These calculated values have been blurred a little, so none is exact

wurtzite GaN, P_N substitutional defect with a single N vacancy as its nearest neighbour
functional: approximate HSE06
ε(+1/0) above the valence band maximum: 2.88 eV

baddeleyite (ZrO2), gallium atom occupying a zirconium site paired with niobium replacing a zirconium atom
functional: approximate HSE06
transition level above valence band (0/-1): 3.92 eV

alpha-Al2O3, magnesium in place of one aluminum atom paired with interstitial copper
functional: approximate HSE06
remark: the host may rearrange around Mg_Al–Cu_i(-2); Mg_Al–Cu_i can rearrange into a lower defect
ε(0/-2) − E_V: 7.25 eV

rutile (TiO2), V_O vacancy beside a fluorine atom occupying an oxygen site
functional: approximate HSE06
remark: sensitive to the host's soft mode
transition level above valence band (+1/0): 2.99 eV